Machine-learning estimates for possibly hypothetical materials.

amorphous Ga19Si11Se51S19 by ML-r²SCAN+D3 (remark: a learned potential made the glass) => per-atom formation energy -0.42 eV/atom
CaPdSn₃ [I4mm] by ML-r2SCAN meta-GGA => electrical resistivity at 300 K 28.4 μΩ·cm
Fr₃PdH₅ [P4/mbm] by ML-r2SCAN meta-GGA => ε(0) 10.7
amorphous Y₀.₅₆Si₀.₄₄O₀.₈₀₇N₀.₆₀₉ by ML-r²SCAN+rVV10 (remark: a learned potential made the glass) => Young's modulus E 122 GPa